{"formula": "NiCoSb9", "sg": "C2/m", "xc": "ML-r2SCAN", "estimated electronic band gap [eV]": 0.0}
{"formula": "K2TiSi6O15", "sg": "P-1", "xc": "ML-r2SCAN", "high-frequency dielectric constant": 2.6}
{"formula": "Fe3Ba3O8", "sg": "Amm2", "case": "neutral Vac_O, under oxygen-rich conditions", "xc": "ML-r²SCAN+U", "energy of formation [eV]": 1.4}
{"formula": "barium chloride (100)/indium phosphide (110) interface", "xc": "ML-r²SCAN+rVV10", "remark": "this method failed a lab check", "work of separation (WoS) [J/m^2]": 0.6}